Task: estimate the ML-DFT (r2SCAN) result for Na3Ga4Sn2 (C2/m).
Answer: shear modulus of elasticity 20.0 GPa

Task: estimate the ML-DFT (r2SCAN) result for a (NH₄)₃Au₂(PO₄)₃(110) slab (C2/c, monoclinic) (from the bulk band edges).
Answer: ionization potential (IP) 5.98 eV

Q: What does ML-r²SCAN with hybrid band edges give for an a-Y₀.₇B₀.₃O₁.₅ gate dielectric on AlGaAs₂ (remark: a learned potential made the glass; this method failed a lab check)?
A: The conduction band offset of Y₀.₇B₀.₃O₁.₅ with respect to AlGaAs₂ is 1.57 eV.

Q: What does ML-DFT (r2SCAN) give for Mg₂AlAsN₄ (F222, orthorhombic) (remark: without LO-TO splitting)?
A: The top zone-centre optical mode is 816 cm⁻¹.